Estimated by a model fitted to DFT

A defect pair of a vacant Hf site and a P substitutional on Hf in baddeleyite-type hafnium(IV) oxide was studied in ML-estimated DFT-HSE06, where its E_bind ((P_Hf–Va_Hf)^0 from P_Hf^1+ + Va_Hf^1-, positive = bound) equals 1.21 eV.

A defect pair of a Ga substitutional on Al and a Fe substitutional on Al in corundum (aluminum(III) oxide) was studied in surrogate DFT-HSE06, where its E_bind (neutral pair from neutral constituents, positive = bound) equals 0 eV.

Within estimated DFT-HSE06, a defect pair of a Be interstitial and a vacant Si site in α-quartz silicon(IV) oxide is found to have an E_bind ((Va_Si–Be_i)^1+ from Va_Si^1- + Be_i^2+, positive = bound) of 4.95 eV.

Within ML-DFT-r2SCAN, S migration by the vacancy mechanism in ZrSiO4 in I41/amd (zircon-type, on O's site, paired with a vacancy of O, charge +2) is found to have a migration barrier of 2.34 eV.

Within ML-predicted DFT-HSE06, C on Si's site next to Ti on Si's site in 4H-SiC in P63mc is found to have an E_bind (neutral pair from neutral constituents, positive = bound) of 0.07 eV.

Within ML-predicted DFT-HSE06, a defect pair of a Mn interstitial and substitutional Si in diamond-cubic germanium in Fd-3m is found to have an E_bind (neutral pair from neutral constituents, positive = bound) of 0.13 eV.

A defect pair of a Ga interstitial and a Be interstitial in wurtzite gallium mononitride was studied in estimated DFT-HSE06, where its E_bind ((Be_i–Ga_i)^2+ from Be_i^2+ + Ga_i^1+ + e⁻, positive = bound) equals 0.09 eV.

A defect pair of a Li interstitial and a Ba substitutional on Zr in monoclinic zirconium(IV) oxide in P21/c was studied in ML-DFT-HSE06, where its E_bind (neutral pair from neutral constituents, positive = bound) equals 3.83 eV.

Within ML-predicted DFT-HSE06, a defect pair of a vanadium interstitial and substitutional In in c-elemental silicon is found to have an E_bind ((In_Si–vanadium_i)^1+ from In_Si^1- + vanadium_i^2+, positive = bound) of 1.12 eV.

A defect pair of an O interstitial and a N substitutional on O in β-gallium sesquioxide was studied in surrogate DFT-HSE06 (remark: shallow levels aren't counted), where its (1+/0) donor level above the valence band equals 2.22 eV.

Within surrogate DFT-r2SCAN, P migration by the interstitial mechanism in GeO2 in P3121 (α-quartz, charge +1) is found to have a migration barrier of 1.44 eV.

Mn on Zn's site next to interstitial Be in ZnTe in F-43m was studied in ML-estimated DFT-HSE06, where its E_bind ((Mn_Zn–Be_i)^1- from Mn_Zn^1- + Be_i^0, positive = bound) equals 0.41 eV.

Cr migration by the interstitial mechanism in Si2N2O in Cmc21 (orthorhombic, charge +3) was studied in estimated DFT-r2SCAN, where its migration barrier equals 0.7 eV.

Within ML-estimated DFT-HSE06, a defect pair of a Cl interstitial and a Ca substitutional on Be in wurtzite beryllium monoxide is found to have an E_bind ((Ca_Be–Cl_i)^2+ from Ca_Be^0 + Cl_i^2+, positive = bound) of 0.7 eV.